{"formula": "a-Se0.84Sn0.11Si0.05", "xc": "ML-r2SCAN with HSE06's shift", "remark": "a learned potential made the glass; this method failed a lab check", "predicted optical band gap (Tauc) [eV]": 1.35}
{"formula": "Y4SeSF8", "sg": "R-3m", "xc": "ML-r2SCAN+U", "electron effective mass m* [m_e]": 1.22}
{"formula": "trigonal CePSbO6", "sg": "P-31c, trigonal", "xc": "ML-HSE06", "predicted band gap [eV]": 0.89}
{"formula": "monoclinic Na2IF7", "sg": "C2/c, monoclinic", "xc": "ML-r2SCAN", "effective mass (holes) [m_e]": 16.2}
{"formula": "skutterudite NdOs4Sb12", "case": "neutral vacancy on the Sb sublattice (V_Sb), in the antimony-rich limit", "xc": "ML-r2SCAN", "E_form [eV]": 2.69}
{"formula": "triclinic CoBrNO4 (001)", "sg": "P-1, triclinic", "xc": "ML-r2SCAN", "ionization potential [eV]": 6.23}
{"formula": "monoclinic Pt3P4 (010)", "sg": "Cc, monoclinic", "xc": "ML-RPBE", "RPBE-calculated adsorption energy E_ads for N2 [eV]": 0.70}
{"formula": "a-SiO2–Ti3Sn interface", "xc": "ML-r2SCAN", "remark": "a learned potential made the glass; this method failed a lab check", "Φ_m,eff [eV]": 4.10}